Rough figures, taken from calculations and perturbed at random.

Within approximate DFT-HSE06, the binding energy (> 0 is attractive) for neutral pair from neutral constituents for a substitutional C impurity next to an interstitial Cl atom in diamond cubic silicon (Fd-3m) (remark: the host may rearrange around C_Si–Cl_i(0)) comes to 0.14 eV.
Our approximate r2SCAN+rVV10 with HSE06 band edges estimate of the valence-band edge of WSSe above that of Mo$_{0.5}$W$_{0.5}$Te$_{2}$ for Mo0.5W0.5Te2 on WSSe (remark: this method failed a lab check: barrier for holes) is -0.3 eV.
What does approximate HSE06 + SOC give for the valence-band edge of In$_{0.8125}$Al$_{0.1875}$As$_{0.8125}$Sb$_{0.1875}$ above that of GaAs$_{0.0625}$Sb$_{0.9375}$ of the In$_{0.8125}$Al$_{0.1875}$As$_{0.8125}$Sb$_{0.1875}$–GaAsSb (Sb content 93.75%) heterointerface, (110) orientation, at the in-plane lattice constant of InAs? -0.5 eV.
Question: For a Hf atom occupying an Al lattice site next to a Zn atom occupying an Al lattice site in alpha-aluminum oxide, what is the binding energy (> 0 is attractive) for (Hf$_\text{Al}$–Zn$_\text{Al}$)$^{2+}$ formed from Hf$_\text{Al}^{+}$ + Zn$_\text{Al}^{+}$ in approximate PBE0? Answer: 0.56 eV.
Entry for substitutional N on Ge or Si sites at the Ge/Si$_{0.25}$Ge$_{0.75}$(001) interface (1.59 × 10¹⁴ atoms per square centimeter) (remark: another sort of site lies lower; the alloy is an ordered stand-in): approximate DFT-HSE06 relative energy when substituting for Ge in the bulk-like region of Ge (main interface site = 0) = 0.09 eV.
The approximate dielectric-dependent hybrid + SOC functional places the valence-band edge of LaAlO$_{3}$ above that of LaGaO$_{3}$ for LaAlO3/LaGaO3 on LaGaO3(001) at about 0.37 eV.
According to approximate DFT-r2SCAN, the diffusion activation energy Q for diffusion of Al-site Si via Al vacancies in aluminum (Fm-3m, fcc) equals about 1.21 eV.
Turning to Mg in place of Al or Ga at the interface of Al0.5Ga0.5As on GaAs(001) (1.56×10¹⁴ per cm²), the approximate DFT-HSE06 E$_{seg}$ (relative to bulk Al$_{0.5}$Ga$_{0.5}$As) amounts to -0.04 eV.
With the approximate DFT-r2SCAN functional, the lowest obtained energy ΔE$_{min}$ at 4.6 Å defect spacing and charge 0, measured from the closest-pair configuration for a F atom occupying an O lattice site next to a N atom occupying an O lattice site in ordered Hf$_{0.5}$Zr$_{0.5}$O$_{2}$ (Pc, modeled as an ordered alloy) works out to about 0.24 eV.
Note that the approximate DFT-r2SCAN energy to move the impurity from the Si$_{0.25}$Ge$_{0.75}$ interior to the germanium interior for Se in place of Ge or Si at the interface of Ge on Si0.25Ge0.75(001) (1.59×10¹⁴ per cm²) (remark: the alloy is an ordered stand-in) is about 0.11 eV.
The approximate r2SCAN+rVV10 with HSE06 band edges value of the conduction-band edge of Ag$_{2}$O above that of AgCl for Pn-3m Ag2O(110) on Fm-3m AgCl(110) is -0.65 eV.
System: monolayer GaS on Ni(110); functional: approximate r2SCAN+rVV10; unrelaxed work of separation W$_{sep}$: 1.22 J/m2.
With the approximate dielectric-dependent hybrid + SOC functional, the valence-band edge of β-Al$_{0.25}$Ga$_{1.75}$O$_{3}$ above that of β-Ga$_{2}$O$_{3}$ for the β-(Al$_{0.125}$Ga$_{0.875}$)$_{2}$O$_{3}$–β-Ga$_{2}$O$_{3}$ heterointerface, (−201) orientation, at the in-plane lattice constant of β-Al$_{0.75}$Ga$_{1.25}$O$_{3}$ (remark: this method failed a lab check: barrier for holes) works out to 0.02 eV.
Question: For the Si/amorphous Ti$_{0.50}$Si$_{0.50}$ interface (sample 9) with In in place of Si at site 2 of layer 2 (neighboring atoms: 2 Ti and 4 Si), what is the segregation energy with respect to a bulk site in approximate r2SCAN (VASP, relaxed, spin orbit: False)? Answer: about -1.3 eV.
According to approximate DFT-HSE06, the binding energy (> 0 is attractive) for neutral pair from neutral constituents for S on O's site next to interstitial Li in monoclinic HfO2 (P21/c) (remark: some electrons of S_O–Li_i(0) may be the host's own; a level of S_O–Li_i may be missing) equals about -0.1 eV.
